Formula & Method & Remark & Volumetric mass density [g/cc] \\
\hline
non-crystalline Ta$_{47}$Si$_{20}$S$_{33}$ & ML-r²SCAN+rVV10 & a learned potential made the glass & 9.94 \\